| Compound | Space group | Case | Theory | Remark | Result |
|---|---|---|---|---|---|
| Y3Ni4Al2 | C2/m | (100) surface | ML-r²SCAN | - | surface energy σ 1.35 J m-2 |
| Ga3Sb4AuO16 | P21/m | - | ML-r²SCAN | - | E_form -1.50 eV atom⁻¹ |
| Fr2Li2P2S6 | C2/m | (001) surface | ML-r2SCAN+rVV10 | - | surface energy σ 0.22 J m-2 |
| Ho2Mg2ScAg3S8 | C2 | - | ML-r²SCAN | 4f levels left out | estimated E_gap 1.78 eV |
| palladium oxide (PdO2) | Pnnm | (1 3 0) facet | ML-r²SCAN | - | valence band maximum below the vacuum level 7.02 eV |
| Rb2NaCeBr6 | Fm-3m | - | ML-HSE06 | - | estimated E_gap 4.52 eV |
| SrZrO3/Sr0.5Pb0.5SnO3 on PbSnO3(001) | - | - | an ML model of a dielectric-dependent hybrid + SOC | this method failed a lab check | electron barrier from SrZrO3 into Sr0.5Pb0.5SnO3 -1.74 eV |
| SnO monolayer/MoSi2 (110) | - | - | ML-r2SCAN+rVV10 | - | unrelaxed work of separation W_sep 1.30 J m-2 |
| Zn2Si5Pt5Au3(1 0 0) slab | Pna21 | - | ML-r2SCAN+rVV10 | - | work function φ 4.88 eV |
| Sr9Ca3Sb4As4 | Cmce | neutral vacancy on the antimony sublattice, Sb-rich | ML-r2SCAN+rVV10 | - | defect formation enthalpy ΔHf 3.88 eV |
| Cs7Cu7O12(O2)2 | P-1 | - | ML-r²SCAN | - | effective mass of a hole (m*h) 25.6 m0 |
| mercury zinc tin sulfide (HgZnSnS4) | I-4 | (1 0 0) facet | ML-r²SCAN | - | surface energy σ 0.40 J m-2 |
| copper osmium molybdenum oxide (Cu16OsMo7O32) | P1 | - | ML-HSE06 | - | estimated E_gap 1.31 eV |
| BeZn3Ag4P4O16 | P-1 | - | ML-r²SCAN | - | estimated E_gap 2.18 eV |
| amorphous Zr69Ca31 oxide | - | - | ML-r2SCAN+rVV10 | a learned potential made the glass | formation energy -3.58 eV atom⁻¹ |
| strontium calcium oxide (Sr2Ca3O5) | Cmmm | strontium diffusing interstitially, ion charge: 2, path: the easiest | ML-r2SCAN on a learned potential's paths | - | diffusion barrier 0.77 eV |